# Machine-learning estimates for known or invented materials (not simulated directly)

With ML-r²SCAN+U, we obtain for SrSiCoO5 (C2/c) a hole mass of 2.15 m_e.
With ML-HSE06 with spin-orbit coupling where it matters, averaged at 300 K, over all directions, we obtain for InAl$_2$Se$_4$ (I422) a mean hole mass in HSE06 of 1.35 mₑ.
Calculations on Sr4CuZnW2O12 (P4/m) with ML-r²SCAN yield a hole mass of 1.33 m_e.
Calculations on Mg$_{14}$CdMnO$_{16}$ (P$\bar{1}$) with ML-r²SCAN+U yield a hole mass of 10.1 m_e.